Calculated results with some random noise added

4H-carborundum, silicon divacancy (VSi–VSi) by approximate HSE06 (remark: v_Si–v_Si(0) can rearrange into a lower defect; v_Si can rearrange into a lower defect) → association energy (positive means attraction) for (V_Si–V_Si)^0 from V_Si^0 + V_Si^0 0.36 eV
rutile (titanium(IV) oxide), defect pair of substitutional fluorine on the oxygen site and a vacancy on the oxygen sublattice (FO–VO) by approximate HSE06 (remark: sensitive to the host's soft mode) → association energy (positive means attraction) for (F_O–V_O)^+1 from F_O^0 + V_O^+1 0.33 eV
β-trisilicon tetranitride in P63/m, No. 176, defect pair of substitutional carbon on the nitrogen site and a vacancy on the nitrogen sublattice (CN–VN) by approximate HSE06 → association energy (positive means attraction) for (C_N–V_N)^0 from C_N^-1 + V_N^+1 1.59 eV
zinc-blende GaAs in F-43m, B on Ga's site next to N on As's site by approximate HSE06 (remark: B_Ga–N_As(-2) has rearranged away from the named sites) → association energy (positive means attraction) for E_F at the CBM 0.69 eV
rhombohedral lanthanum aluminium oxide, defect pair of substitutional fluorine on the oxygen site and a vacancy on the aluminum sublattice (FO–VAl) by approximate HSE06 (remark: the host may rearrange around F_O–v_Al(+1)) → association energy (positive means attraction) for (F_O–V_Al)^+1 from F_O^+1 + V_Al^0 1.36 eV
wurtzite ZnO in P63mc, Li on Zn's site next to a vacancy of Zn by approximate HSE06 (remark: a level of Li_Zn(0) may be missing; Li_Zn probably holds its hole too weakly here) → association energy (positive means attraction) for neutral pair from neutral constituents 0.74 eV
cubic scandium sesquioxide, defect pair of substitutional magnesium on the scandium site and substitutional zirconium on the scandium site (MgSc–ZrSc) by approximate HSE06 (remark: the host may rearrange around Mg_Sc(+1)) → association energy (positive means attraction) for Fermi level at the host's own trapped hole's level -0.15 eV
zinc telluride, defect pair of substitutional aluminum on the zinc site and the hydrogen interstitial (Al_Zn–H_i) by approximate HSE06 → association energy (positive means attraction) for (Al_Zn–H_i)^+2 from Al_Zn^+1 + H_i^+1 -0.47 eV
β-Ga2O3 in C2/m, Al on Ga's site next to Be on Ga's site by approximate HSE06 → association energy (positive means attraction) for (Al_Ga–Be_Ga)^-1 from Al_Ga^0 + Be_Ga^-1 -0.27 eV
germanium, nitrogen-vacancy complex (NGe–VGe) by approximate HSE06 → association energy (positive means attraction) for (N_Ge–V_Ge)^-3 from N_Ge^-1 + V_Ge^-2 1.37 eV
gallium mononitride, defect pair of substitutional indium on the gallium site and substitutional lithium on the gallium site (InGa–LiGa) by approximate HSE06 → association energy (positive means attraction) for (In_Ga–Li_Ga)^-2 from In_Ga^0 + Li_Ga^-2 -0.45 eV
ordered Hf0.5Zr0.5O2 in Pc, No. 7, defect pair of substitutional magnesium on the hafnium site and a vacancy on the oxygen sublattice (MgHf–VO), alloy in an ordered configuration by approximate HSE06 → association energy (positive means attraction) for (Mg_Hf–V_O)^-1 from Mg_Hf^-2 + V_O^+1 0.77 eV
zinc-blende SiGe in F-43m, B on Ge's site next to Sn on Ge's site, an ordered alloy by approximate HSE06 (remark: B_Ge–Sn_Ge(-1) can rearrange into a lower defect; Sn_Ge(0) can rearrange into a lower defect) → association energy (positive means attraction) for E_F at the VBM -0.04 eV
cubic yttrium sesquioxide, defect pair of substitutional fluorine on the oxygen site and substitutional fluorine on the oxygen site (FO–FO) by approximate HSE06 → association energy (positive means attraction) for (F_O–F_O)^-2 from F_O^-1 + F_O^-1 -0.17 eV
monoclinic ZrO2 in P21/c, Ga on Zr's site next to Ti on Zr's site by approximate HSE06 → association energy (positive means attraction) for E_F at midgap 0.3 eV
wurtzite beryllium monoxide, defect pair of substitutional boron on the beryllium site and the hydrogen interstitial (B_Be–H_i) by approximate HSE06 → association energy (positive means attraction) for (B_Be–H_i)^-2 from B_Be^-1 + H_i^-1 0.92 eV